# Surrogate-model predictions for known or invented materials (not calculations)

| compound | space group | method | conduction-electron spin splitting [meV] |
|---|---|---|---|
| orthorhombic C₃H₇CoNO₇ | P2₁2₁2₁ | ML-r2SCAN with spin–orbit coupling | 0.0 |